Every entry in this file is a machine-learned estimate of what the listed functional would return, not a calculated or measured result. Some random noise has been added.

Modelling a substitutional Mo atom and Sr at a site normally held by C in adjacent positions in the C lattice with ML-estimated HSE06, one finds that the binding energy (energy released when two neutral defects form a neutral pair) is 3.0 eV.
For Sn at a site normally held by Ga with Te occupying one P site as its nearest neighbour in zinc-blende GaP, the neutral-pair binding energy at the ML-estimated HSE06 level of theory is 0.2 eV.
What does ML-estimated r2SCAN give for the interface segregation energy (lowest-energy interface site minus semiconductor bulk site) of a single Na interstitial placed at the W-on-Si(001) interface (remark: an idealized interface)? about -0.9 eV.
The ML-estimated r2SCAN functional places the relaxed interfacial work of separation for the Os(0001)/caesium chloride-type RuSi(110) stack with O impurities at 1.4e15 cm⁻² between the layers (remark: not checked against measurements) at about 0.9 J/m².
The ML-estimated HSE06 result for the neutral binding energy (referenced to the two isolated neutral defects, positive if pairing is favoured) of a pair of adjacent defects in quartz-type GeO2 comprising an extra S atom between lattice sites and the Fe_Ge substitutional defect is 2.6 eV.
ML-estimated r2SCAN+rVV10 puts the separation energy per unit area (after relaxation, impurity kept on the side that minimizes the energy) for InTaO4(010) (wolframite structure) covered first with 2.7e14 atoms/cm² of Zr and then with Pt3Sn(111) (remark: this method failed a lab check: a work of adhesion's change between two substrates) at 2.06 J/m².
What does ML-estimated HSE06 give for the neutral-pair binding energy (positive when the pair is more stable than its separate neutral parts) of one Sb atom in place of a host Te atom adjacent to the F_Te substitutional defect in zinc-blende CdTe? about 1.5 eV.
The entry for the Sc5Si3/SiGe(001) heterointerface hosting W at an interstitial site (remark: an idealized interface) records the ML-estimated r2SCAN interface segregation energy (referenced to the dopant inside the semiconductor, negative if the best interface site attracts it) as -2.2 eV.
Turning to C at an interstitial site and an interstitial F atom side by side in TiO2 (P42/mnm), the ML-estimated HSE06 neutral-state binding energy amounts to 2.6 eV.
